Wherever a method is named below, the value is a machine-learned estimate of what it would give, not a calculation or measurement. Some random noise has been added.

The predicted interface segregation energy for interstitial S placed at the VN-on-Si(001) interface (remark: an idealized interface), using estimated r2SCAN, is -1.66 eV.
Next is a single W interstitial placed at the amorphous La2O3-on-Si(001) interface (remark: an idealized interface; a learned potential made the glass), where estimated r2SCAN puts the best-site segregation energy at 0.6 eV.
The estimated r2SCAN data give the interfacial dopant segregation energy for the Pd_i defect at the interface between Ti2In5 (relaxed from COD 7222709) and Si(111) (remark: an idealized interface) as about -1.7 eV.
According to estimated r2SCAN, the segregation energy per atom (most stable interface position minus a position inside the semiconductor) for interstitial Al at the interface between HfW2 and Si(110) (remark: an idealized interface) equals -2.16 eV.
The estimated r2SCAN result for the minimum segregation energy (interface minus semiconductor interior, at the most favourable site) of interstitial Fe at the interface between Y and Ge(111) (remark: an idealized interface) is about -2.0 eV.
In the estimated r2SCAN description of interstitial Hf located at the SiGe(001)/amorphous Y2O3 boundary (remark: an idealized interface; a learned potential made the glass), the dopant segregation energy is -2.5 eV.
When an interstitial Mo atom at the buried interface of FeB4-covered Si(110) (remark: an idealized interface) is treated with estimated r2SCAN, the segregation energy (energy change on moving the dopant from inside the semiconductor to its most stable interface site) is about -1.9 eV.
Within the estimated r2SCAN approximation, the minimum segregation energy (interface minus semiconductor interior, at the most favourable site) for Mg substituting for Si at the interface between amorphous Hf0.9Si0.1O1.45N0.36 and SiGe(001) (remark: an idealized interface; a learned potential made the glass) takes the value 0.1 eV.
Estimated r2SCAN predicts the bulk-to-interface segregation energy for a substitutional Sb atom sitting between the ZrSi2 film and the SiGe(110) surface (remark: an idealized interface) to be -1.3 eV.
Estimated r2SCAN interface segregation energy for P substituting for Si placed at the HfIr3-on-Si(111) interface (remark: an idealized interface): about -0.7 eV.
For the energy of segregation (dopant at the optimal interface site minus dopant in the semiconductor) of a single Mo interstitial at the Ge(110) face beneath a layer of Ni3Si (Cu3Au type) (remark: an idealized interface), estimated r2SCAN yields -2.6 eV.
Result for S substituting for Si placed at the LaH2 (relaxed from COD 1538926)-on-Si(111) interface (remark: an idealized interface), estimated r2SCAN level, segregation energy (minimum dopant energy over interface sites minus its energy within the semiconductor): -1.8 eV.
In this work, the interfacial segregation energy for an extra H atom between lattice sites at the boundary between Ge(001) and a film of Ni2Si (Co2Si type) (remark: an idealized interface) at the estimated r2SCAN level is -1.4 eV.
The segregation energy (final minus initial energy as the dopant leaves the semiconductor interior for the best interface site) obtained with estimated r2SCAN for Te at a site normally held by Si where amorphous Sc0.9Al0.1O1.5 meets Si(001) (remark: an idealized interface; a learned potential made the glass) is about -0.6 eV.
